Estimated by a model fitted to DFT

surrogate HSE06 predicts that interstitial Na beside a Ga_Si substitution in 4H-SiC has a binding energy of the pair in charge state 0 of 0.67 eV.

ML-HSE06 gives B on the Al site paired with Mo substituting for Al in sapphire (Al2O3) a defect-pair binding energy for B_Al(0) + Mo_Al(+2) → B_Al–Mo_Al(+2) of 0.61 eV.